At the ML-r2SCAN level, the (14-50) surface of VZn4Ga2Fe6Ni in R-3 shows a surface energy σ of 1.72 J/m^2.
At the ML-r2SCAN level, the (001) surface plane of SrZr2Ti4O13 in C2/m shows a surface energy σ of 0.78 J/m^2.
At the ML-r2SCAN level, the (10-17) surface plane of LiInO2 in R-3m shows a surface energy σ of 0.93 J/m^2.
According to ML-r²SCAN+rVV10, the (111) surface plane of Ba8SrB6N12 in Pm-3m has a surface energy σ of 0.95 J/m^2.
According to ML-r²SCAN+rVV10, the (102) surface plane of Hf3Se6S2O in P21/m has a surface energy σ of 0.34 J/m^2.
At the ML-r2SCAN level, the (1-11) surface plane of Be2SnGe3C3 in P-1 shows a surface energy σ of 1.16 J/m^2.
At the ML-r2SCAN level, the (310) surface of Mg2Cu2In in P4/mbm shows a surface energy σ of 0.99 J/m^2.
According to ML-r²SCAN+rVV10, the (010) surface plane of Cs2FeTe2 in Ibam has a surface energy σ of 0.20 J/m^2.
According to ML-r²SCAN+rVV10, the (105) surface plane of Ba2CaThTe7 in Imm2 has a surface energy σ of 0.47 J/m^2.
According to ML-r²SCAN+rVV10, the (011) surface plane of In2TaAu4 in Imm2 has a surface energy σ of 1.19 J/m^2.
At the ML-r2SCAN level, the (110) surface plane of LuNbO4 in C2/c shows a surface energy σ of 1.29 J/m^2.
At the ML-r²SCAN+rVV10 level, the (001) surface plane of double perovskite Ca2ScSbO6 shows a surface energy σ of 1.59 J/m^2.
At the ML-r2SCAN level, the (110) surface plane of Ba2RhPd3Sn4 in P-4m2 shows a surface energy σ of 0.82 J/m^2.
According to ML-r2SCAN, the (10-1) surface plane of GdIn3O6 in P2/c has a surface energy σ of 1.17 J/m^2.
At the ML-r2SCAN level, the (010) surface plane of Sc13Ru7IrPt6Si in P1 shows a surface energy σ of 1.93 J/m^2.
At the ML-r2SCAN level, the (101) surface plane of YTi2Co2 in C2/m shows a surface energy σ of 1.70 J/m^2.
According to ML-r²SCAN+rVV10, the (112) surface of Mg3Al2P4 in P-42m has a surface energy σ of 0.88 J/m^2.
According to ML-r2SCAN, the (111) surface plane of LaP in Fm-3m has a surface energy σ of 1.53 J/m^2.
According to ML-r2SCAN, the (010) surface plane of Zr6Ta2WTc7C8 in Pmm2 has a surface energy σ of 1.99 J/m^2.
According to ML-r2SCAN, the (10-1) surface plane of GeN4H10F6 in P21/c has a surface energy σ of 0.16 J/m^2.
At the ML-r2SCAN level, the (011) surface of Ta35WN18 in P1 shows a surface energy σ of 2.92 J/m^2.
At the ML-r2SCAN level, the (10-110) surface plane of ScTi4O5 in R-3m shows a surface energy σ of 1.33 J/m^2.
At the ML-r2SCAN level, the (121) surface of CoMg2C in Pbam shows a surface energy σ of 1.26 J/m^2.
At the ML-r2SCAN level, the (121) surface plane of CrSi4 in I4/m shows a surface energy σ of 1.08 J/m^2.